Output of a DFT surrogate

* Ca<sub>3</sub>SiN<sub>3</sub>F (C2/c): ML-HSE06 hybrid DFT estimated band gap 3.72 eV
* CoGaO<sub>3</sub> (C2/m): ML-HSE06 hybrid DFT estimated band gap 3.76 eV
* N<sub>18</sub>Cl<sub>13</sub>BrSe (P-1): ML-HSE06 hybrid DFT estimated band gap 3.00 eV
* TaCsTeO<sub>6</sub> (P4<sub>1</sub>22): ML-HSE06 hybrid DFT estimated band gap 4.07 eV
* Al<sub>5</sub>Sr<sub>3</sub>KSiO<sub>13</sub> (P1): ML-HSE06 hybrid DFT estimated band gap 5.66 eV
* SmGa2Sb2As (Cc, no. 9): ML-GW (G0W0 from r²SCAN) (remark: 4f levels left out) estimated band gap 0.68 eV
* SnCa<sub>4</sub>O<sub>2</sub> (Pnma): ML-HSE06 hybrid DFT estimated band gap 0.55 eV
* NiV2O6 (C2/c): ML-HSE06 hybrid DFT estimated band gap 3.84 eV
* Co<sub>2</sub>FeCrAlO<sub>7</sub> (I4/mmm): ML-HSE06 hybrid DFT estimated band gap 2.64 eV
* InCu<sub>3</sub>O<sub>3</sub> (P-1): ML-HSE06 hybrid DFT estimated band gap 1.15 eV
* In2MoO6 (Cmc21): ML-HSE06 hybrid DFT estimated band gap 3.12 eV
* SnSrBa<sub>3</sub>O<sub>6</sub> (R-3c): ML-DD-r²SCANH with spin-orbit coupling estimated band gap 5.68 eV
* TaPdCu2 (P4/mmm): ML-HSE06 hybrid DFT estimated band gap 0.00 eV
* IrP<sub>3</sub> (Im-3): ML-HSE06 hybrid DFT estimated band gap 0.61 eV
* WAlCsO<sub>2</sub>F<sub>7</sub> (P1): ML-HSE06 hybrid DFT estimated band gap 3.87 eV
* C<sub>3</sub>H<sub>5</sub>N<sub>3</sub>O<sub>4</sub>S (P-1): ML-HSE06 hybrid DFT estimated band gap 4.59 eV